Estimates, from a fitted model

For each compound: ML-estimated band-gap energy [electron volts]; ML-estimated Vickers hardness [GPa]; ML-estimated ΔH_f [eV/atom]
BeSiAs2 | 1.70, 9.9, -0.29
Al0.96In0.04N | 5.54, 16.9, -1.57
InP0.9Sb0.1 | 1.12, 4.51, -0.32
Cd4 O1 P2 | 0.90, 2.80, -0.48
BaLi2S2 (space group Pnma) | 3.83, 1.90, -1.88
Ba0.99Sr0.08Ga1.94O4 | 4.85, 5.8, -2.61
Hg7.5Sb0.32As3.68Cl6 | 1.75, 0.78, -0.48
V0.2P0.8Se2 | 1.44, 1.74, -0.25
Ba3Sn0.9Bi2.1Se8 | 0.81, 1.34, -1.19
K1 O12 S2 Ta3 | 4.01, 5.4, -2.39
NaHoP2Se6 | 1.96, 1.84, -0.88
RbVCuSe3 | 0.59, 1.72, -0.86
BaSc2S4 | 2.37, 3.62, -2.31
C5 La1 Si3 (space group P212121, #19) | 1.89, 18.8, -0.32
Mn1 O1 Sb1 Y1 (space group P4/nmm, #129) | 0.73, 3.99, -1.90
AgS0.9Cl0.1 | 1.38, 0.67, -0.17
Ba2As1.72Bi0.28Se5 | 1.33, 1.28, -1.14
Li0.21Cu1.79ZnSnS4 | 1.47, 3.01, -0.63
Sr2RbCl5 | 7.33, 0.455, -2.71
Cu1 P15 (space group P-1, #2) | 1.31, 4.70, -0.06
In2FeS3.46Se0.54 | 1.28, 2.73, -0.69
Al1 Cd2 Cu1 S4 | 2.42, 2.42, -0.88
Ba0.6Ca2.4Cu2Cl2O4 | 1.58, 3.85, -2.27
B2 Cd4 I3 | 2.44, 1.32, -0.22